At the ML-r²SCAN level, NaTlBr4 (sodium thallium bromide) (No. 152) (remark: without LO-TO splitting) shows a highest phonon wavenumber at q = 0 (without LO–TO splitting) of 212 cm⁻¹.
According to ML-r²SCAN, Cu2CdSiSe2S2 (No. 42) (remark: without LO-TO splitting) has a highest phonon wavenumber at q = 0 (without LO–TO splitting) of 469 cm⁻¹.
According to ML-r²SCAN, Zr2Ni3Si (zirconium nickel silicide) (No. 194) (remark: without LO-TO splitting) has a highest phonon wavenumber at q = 0 (without LO–TO splitting) of 359 cm⁻¹.
According to ML-r²SCAN, MgAl3SiP5 (No. 1) (remark: without LO-TO splitting) has a highest phonon wavenumber at q = 0 (without LO–TO splitting) of 483 cm⁻¹.
At the ML-r2SCAN+U level, VHP2O7 (P-3) (remark: without LO-TO splitting) shows a highest phonon wavenumber at q = 0 (without LO–TO splitting) of 2400 cm⁻¹.
According to ML-r²SCAN, Be3(AsC4)2·2H2O (C2/c) (remark: without LO-TO splitting) has a highest phonon wavenumber at q = 0 (without LO–TO splitting) of 2943 cm⁻¹.
At the ML-r²SCAN level, C11H13N5O4S (No. 2) (remark: without LO-TO splitting) shows a highest phonon wavenumber at q = 0 (without LO–TO splitting) of 3293 cm⁻¹.
At the ML-r²SCAN level, La2Hf15Sn16Pd3 intermetallic (No. 140) (remark: without LO-TO splitting) shows a highest phonon wavenumber at q = 0 (without LO–TO splitting) of 225 cm⁻¹.